Q: What does ML-r2SCAN+U give for F47 Mg8 Ti1 W7 (R-3) (remark: without LO-TO splitting)?
A: The maximum zone-center phonon frequency (no LO-TO splitting) is 692 1/cm.

Task: estimate the ML-r2SCAN+rVV10 result for As7 Sb7 Se24 Te1 V1 (C2/m) (remark: without LO-TO splitting).
Answer: maximum zone-center phonon frequency (no LO-TO splitting) 258 1/cm

Q: What does ML-DFT (r2SCAN) give for PbZrO4 (I41/a) (remark: without LO-TO splitting)?
A: The maximum zone-center phonon frequency (no LO-TO splitting) is 664 1/cm.

Q: What does ML-r2SCAN+rVV10 give for Ba2 S7 Zr1 (Ibam) (remark: without LO-TO splitting)?
A: The maximum zone-center phonon frequency (no LO-TO splitting) is 507 1/cm.

Q: What does ML-r2SCAN+rVV10 give for P2 Rb3 Sc1 (Ibam) (remark: without LO-TO splitting)?
A: The maximum zone-center phonon frequency (no LO-TO splitting) is 332 1/cm.

Q: What does ML-DFT (PBEsol) give for Cl2 Hg3 O1 (P-1) (remark: without LO-TO splitting)?
A: The maximum zone-center phonon frequency (no LO-TO splitting) is 503 1/cm.

Task: estimate the ML-hybrid DFT (HSE06) result for Bi6 Li2 Mg1 (R-3m) (remark: without LO-TO splitting).
Answer: maximum zone-center phonon frequency (no LO-TO splitting) 267 1/cm

Task: estimate the ML-DFT (r2SCAN) result for Al14GaSe15S7 (C2) (remark: without LO-TO splitting).
Answer: maximum zone-center phonon frequency (no LO-TO splitting) 483 1/cm